Machine-learning estimates, not calculations

ML-predicted HSE06 predicts that the Ti-on-C substitution as a nearest neighbour of a single Be atom replacing Si in 4H-SiC (space group P63mc) (remark: shallow levels aren't counted) has a -1/-2 charge-state transition energy above the VBM of 2.38 eV.
estimated HSE06 gives Ti at a site normally held by Al and Ta substituting for Al side by side in w-AlN (remark: shallow levels aren't counted) a ε(+3/+2) above the valence band maximum of 2.28 eV.
ML-predicted HSE06 predicts that a nearest-neighbor pair of Lu replacing a Hf atom and substitutional Cd on the Hf sublattice in polar orthorhombic HfO2 (remark: shallow levels aren't counted) has a transition level above valence band (-1/-3) of 1.46 eV.
estimated HSE06 gives a complex of substitutional Sr on the Hf sublattice and Ti substituting for Hf in HfZrO4 (space group Pc) (an ordered alloy) (remark: shallow levels aren't counted) a position of the -3/-4 level above the VBM of 5.45 eV.
ML-estimated HSE06 gives one Fe atom in place of a host Y atom in the first coordination shell of one Ge atom in place of a host Y atom in cubic Y2O3 (space group Ia-3) (remark: shallow levels aren't counted) a transition level above valence band (+2/+1) of 0.91 eV.
ML-predicted HSE06 gives a complex of iodine at an oxygen site and a tungsten atom occupying an aluminum site in θ-Al2O3 (remark: shallow levels aren't counted) a position of the +3/+2 level above the VBM of 2.14 eV.
estimated HSE06 predicts that a complex of Sn substituting for Ti and an extra, interstitial Fe atom in anatase TiO2 (remark: shallow levels aren't counted) has a ε(+3/+2) referenced to the valence band edge of 1.62 eV.
ML-predicted HSE06 gives an I_O substitution paired with substitutional Mg on the Si sublattice in hafnon, HfSiO4 (remark: shallow levels aren't counted) a thermodynamic -1/-3 level above the valence band of 6.62 eV.
ML-HSE06 predicts that the Se_P substitutional defect paired with a single C interstitial at nearest-neighbour distance in zinc-blende InP (remark: shallow levels aren't counted) has a transition level above valence band (+1/0) of 0.87 eV.
estimated HSE06 gives Li on Si's site next to Mg on Si's site in beta-Si3N4 (space group P63/m) (remark: shallow levels aren't counted) a ε(-2/-3) above the valence band maximum of 2.35 eV.
surrogate HSE06 predicts that the K_i defect and S substituting for N side by side in hexagonal BN (remark: shallow levels aren't counted) has a ε(+2/+1) − E_V of 3.33 eV.
ML-predicted HSE06 predicts that Ga on Si's site next to Li on Si's site in α-quartz SiO2 (space group P3221) (remark: shallow levels aren't counted) has a transition level for 0/-1 relative to the VBM of 2.32 eV.
ML-predicted HSE06 gives the C_As-Nb_Ga complex in zinc-blende GaAs (remark: shallow levels aren't counted) a +1/0 charge-state transition energy above the VBM of 0.7 eV.
ML-predicted HSE06 gives a carbon atom occupying an oxygen site beside silver in place of one zinc atom in wurtzite ZnO (remark: shallow levels aren't counted) a (+5/+3) level measured from the valence band maximum of 0.19 eV.
ML-predicted HSE06 gives interstitial H and substitutional Nb on the Si site on neighbouring sites in Si-I (remark: shallow levels aren't counted) a position of the +2/0 level above the VBM of 0.06 eV.
ML-estimated HSE06 predicts that the Be_Zr-Cd_Zr complex in baddeleyite (ZrO2) (remark: shallow levels aren't counted) has a transition level above valence band (+1/0) of 0.62 eV.
estimated HSE06 gives the Se-on-O substitution and Ca substituting for Si side by side in sinoite (Si2N2O) (remark: shallow levels aren't counted) a ε(+3/+2) above the valence band maximum of 0.7 eV.
surrogate HSE06 gives a C_Ga substitution paired with Y substituting for Ga in β-Ga2O3 (remark: shallow levels aren't counted) a position of the +2/+1 level above the VBM of 0.48 eV.
ML-HSE06 gives one Na atom in place of a host Ti atom in the first coordination shell of W substituting for Ti in tetragonal SrTiO3 (remark: shallow levels aren't counted) a transition level for -1/-2 relative to the VBM of 3.15 eV.
estimated HSE06 gives the Cl_O-Fe_i complex in bixbyite In2O3 (remark: shallow levels aren't counted) a +3/+2 ionization level above the VBM of 1.51 eV.